Properties predicted by machine learning (not first-principles results).

Q: What does ML-r2SCAN+rVV10 give for amorphous 66HfO2-34CaO (mol%) (remark: a learned potential made the glass)?
A: The energy of formation ΔEf is -3.6 eV/atom.

Q: What does ML-HSE06 give for CaTe8Pb3 (space group Pa-3)?
A: The estimated Eg is 1.1 eV.